Estimates for ideal, clean interfaces

| formula | method | remark | work of separation W_sep [J/m2] |
|---|---|---|---|
| marcasite-type CuSe2(010) on top of trigonal Zr5Te6(11-20) | estimated r2SCAN+rVV10 | - | 1.51 |
| tetragonal YSi2(001) on top of tetragonal Cu2ZnGeS4(001) | estimated r2SCAN+rVV10 | this method failed a lab check: work of separation | 0.95 |
| Fm-3m CoSi2(110) on Fd-3m ZrMo2(111) | estimated r2SCAN+rVV10 | - | 4.6 |
| hexagonal ScB2(0001) on top of cubic CoAl(110) | estimated r2SCAN+rVV10 | - | 4.91 |
| Cmcm LaRh(010) on Pna21 BiInO3(010) | estimated r2SCAN+rVV10 | this method failed a lab check: work of separation | 1.69 |
| rhombohedral Bi(0001) on top of TiSi2-type RuAl2(001) | estimated r2SCAN+rVV10 | this method failed a lab check: work of separation | 1.42 |
| cubic Ir(100) on top of orthorhombic Nb3B4(001) | estimated r2SCAN+rVV10 | - | 5.85 |
| P63/mmc Ti(10-11) on Pnma TcP3(100) | estimated r2SCAN+rVV10 | this method failed a lab check: work of separation | 4.78 |
| tetragonal Sn(101) on top of orthorhombic CsS(010) | estimated r2SCAN+rVV10 | this method failed a lab check: work of separation | 0.41 |
| R-3m RbLuO2(10-14) on I41/amd HfSiO4(101) | estimated r2SCAN+rVV10 | - | 1.46 |
| cubic ZrRu(110) on top of hexagonal TaSi2(10-11) | estimated r2SCAN+rVV10 | - | 4.2 |
| cubic LaPd3(100) on top of trigonal Pr2O2Se(0001) | estimated r2SCAN+rVV10 | this method failed a lab check: work of separation | 1.42 |
| In(101) on top of K-terminated KMgF3(001) | estimated r2SCAN+rVV10 | this method failed a lab check: a work of adhesion's change between two substrates | 0.27 |
| Ir(001) on Ti2N(110) (anti-rutile structure) | estimated r2SCAN+rVV10 | this method has passed no lab check, and failed one on pairs that react | 5.18 |
| Fm-3m ScSb(100) on Pnma Sb2Se3(101) | estimated r2SCAN+rVV10 | this method failed a lab check: work of separation | 0.54 |
| I41/a BaWO4(001) on R-3m LaCuO2(01-12) | estimated r2SCAN+rVV10 | - | 0.68 |